Machine-learning estimates, not calculations

Task: estimate the ML-predicted hybrid DFT (HSE06) result for a complex of Se substituting for O and interstitial H in HfO2 in Pca2_1.
Answer: complex binding energy (energy released on pairing) for neutral defects 0.24 eV